Estimated by a model fitted to DFT

| formula | symmetry | system | functional | result |
|---|---|---|---|---|
| zircon, ZrSiO4 | - | 0 state of the interstitial Zn atom | surrogate HSE06 | hopping barrier for long-range diffusion 0.4 eV |
| HfO2 | - | B_Hf + V_Hf complex [-5], polar orthorhombic | estimated r2SCAN | migration enthalpy 2.35 eV |
| WC-type TaN | - | Ni on the N site paired with a N vacancy | surrogate r2SCAN | kinetic barrier to long-range diffusion 4.8 eV |
| SiC | P63mc | substitutional Hf on the Si sublattice diffusing with a Si vacancy with charge +4, 4H | ML-estimated r2SCAN | migration enthalpy 3.97 eV |
| ZnS | - | substitutional Ba on the Zn sublattice diffusing with a Zn vacancy, q = -2, zinc-blende | ML-estimated r2SCAN | migration barrier 1.85 eV |
| HfSiO4 | I41/amd | interstitial Pt, q = +1, zircon-type | ML-estimated HSE06 | kinetic barrier to long-range diffusion 0.65 eV |
| ZnO | P63mc | Pd on interstitial sites in the +3 charge state, wurtzite | ML-predicted r2SCAN | rate-limiting migration barrier 0.84 eV |
| TiO2 | P42/mnm | interstitial Ni [+4], rutile | estimated r2SCAN | energy barrier for diffusion (excluding formation) 1.85 eV |
| InP | F-43m | O migration by the interstitial mechanism, zinc-blende, charge -2 | ML-estimated r2SCAN | rate-limiting migration barrier 1.78 eV |
| garnet Y3Al5O12 | - | +2 state of the Sn interstitial | estimated r2SCAN | energy barrier for diffusion (excluding formation) 1.17 eV |
| SnO2 | - | Lu(Sn) diffusing via V(Sn) carrying total charge -5, rutile | estimated r2SCAN | activation energy for migration 3.03 eV |
| AlAs | - | S(As) diffusing via V(As) with charge 0, zinc-blende | ML-estimated r2SCAN | energy barrier for diffusion (excluding formation) 3.02 eV |
| Ge | Fd-3m | +1 state of interstitial Hf atoms, diamond-cubic | ML-HSE06 | migration barrier 1.89 eV |
| GeO2 | P3121 | C in interstitial configuration in charge state -2, α-quartz | estimated r2SCAN | migration barrier 1.95 eV |
| CaF2 | - | Si on interstitial sites [+2], fluorite-type | ML-predicted HSE06 | long-range migration barrier 1.55 eV |
| zinc-blende CdTe | - | Mn on interstitial sites [+2] | ML-HSE06 | activation energy for migration 0.61 eV |